Output of a DFT surrogate:

Q: What does ML-r2SCAN with HSE06's shift give for amorphous As29Se71 (remark: a learned potential made the glass; this method failed a lab check)?
A: The estimated E$_{g}$ (Tauc) is 1.5 eV.